Calculated results with some random noise added

Formula  Symmetry  Case  Functional  Remark  Result
4H-SiC  P63mc  vacancy of Si next to interstitial H  approximate HSE06  v_Si–H_i can rearrange into a lower defect  position of the -1/-2 level above the VBM 2.47 eV
wurtzite GaN  -  1NN complex of the C-on-N substitution with Ca on the Ga sublattice  approximate HSE06  C_N–Ca_Ga(+4) may not be converged  transition level above valence band (+4/+2) 0.47 eV
zinc-blende SiGe  F-43m  B atom occupying a Ge site next to a vacancy on the Ge site, an ordered alloy  approximate HSE06  B_Ge–v_Ge(0) can rearrange into a lower defect; B_Ge–v_Ge(-1) can rearrange into a lower defect  0/-1 ionization level above the VBM 0.69 eV
HfO2  Pca21  C_O-Mg_Hf complex  approximate HSE06  -  +4/+2 thermodynamic level (from VBM) 2.45 eV
hafnon, HfSiO4  -  complex of a Ti_Hf substitution and a vacancy on the O site  approximate HSE06  -  ε(+2/+1) − E_V 3.25 eV
β-Ga2O3  -  C on O's site next to Cl on O's site  approximate HSE06  C_O–Cl_O(+5) may not be converged; the host may rearrange around C_O–Cl_O(+5)  position of the +5/+1 level above the VBM 2.05 eV
α-Al2O3  -  Cl on O's site next to Zn on Al's site  approximate HSE06  -  +2/+1 thermodynamic level (from VBM) 0.98 eV
m-ZrO2  -  tantalum on the zirconium site beside substitutional calcium on the zirconium sublattice  approximate HSE06  -  transition level above valence band (-1/-2) 5 eV
wurtzite ZnO  -  substitutional Cu on the Zn site immediately neighbouring a single F atom replacing O  approximate HSE06  -  transition level above valence band (+1/0) 2.17 eV
wurtzite AlN  -  germanium on the aluminum site paired with a Hf_Al substitution  approximate HSE06  -  ε(0/-1) referenced to the valence band edge 4.75 eV
Si-I  -  nearest-neighbour configuration of P occupying one Si site and the Sb-on-Si substitution  approximate HSE06  -  ε(+1/0) above the valence band maximum 0.73 eV
cuprite Cu2O  -  Cl substituting for O adjacent to one Zn atom in place of a host Cu atom  approximate HSE06  -  ε(+1/0) above the valence band maximum 0.03 eV
c-BN  -  nearest-neighbor pair of substitutional carbon on the nitrogen sublattice and beryllium at a boron site  approximate HSE06  -  -1/-2 thermodynamic level (from VBM) 3.59 eV
zinc-blende AlAs  -  Te on the As sublattice directly beside the Si_Al substitutional defect  approximate HSE06  -  E(+2/0) − E_VBM 1.34 eV
crystalline InGaZnO4, with Ga and Zn ordered in rows  -  extra, interstitial O atom next to an O atom at an interstitial site  approximate HSE06  O_i–O_i(-4) may not be converged; at or just beyond a band edge in HSE06  transition level above valence band (-2/-4) 2.88 eV
rock-salt MgO  -  nearest-neighbor pair of sodium substituting for magnesium and nitrogen in place of one oxygen atom  approximate HSE06  -  thermodynamic charge transition level (-1/-2) from the valence band 3.25 eV